Within ML-HSE06 hybrid DFT, RhNiBi2O8 [P2/m] is found to have a predicted electronic band gap of 0.10 eV.
kesterite-type Ag2ZnGeSe4 was studied in ML-HSE06 hybrid DFT, where its predicted electronic band gap equals 1.32 eV.
Within ML-DD-r²SCANH with spin-orbit coupling, Ca9As2S6 [P-31m] is found to have a predicted electronic band gap of 1.81 eV.
Mg3B2AsHO9 [C2/c] was studied in ML-DD-r²SCANH with spin-orbit coupling, where its predicted electronic band gap equals 8.20 eV.